Estimates, from a fitted model

# ML-estimated thermal conductivity [W/(m K)]; ML-estimated bulk modulus [gigapascals]
RuH6C2O6 | 2.3 18
MgSb | 2.9 42
In₄FeSe₃S₄ | 1.6 38
Zn3Al2Ge3O12 | 4.1 170
CsInGe2O6 | 2.9 74
Se₂ClO₄ | 1.6 19
Li2Tm2TiTeO9 | 1.7 130
Nd₃Sc₅O₁₂ | 3.9 170
MgFe₂Hg₂Te₅ | 0.9 36
Ag0.2Li1.8YLuF8 | 2.6 80
In₀.₂₂Ga₀.₇₈Sb₀.₇₂P₀.₂₈ | 4.2 63
PrYO₃ | 2.4 150
Ni3Cr2O9 | 5.4 100
Ga0.85In0.15Sb | 8 55
Fe₀.₆Co₀.₄Sb₂S₄ | 1.2 39
Cd₃Ga₂Cl₁₂ | 1.0 15